Surrogate-model predictions

Sc2O3 in Ia-3, W in interstitial configuration with charge +2, bixbyite | ML-predicted r2SCAN | migration barrier 2.32 eV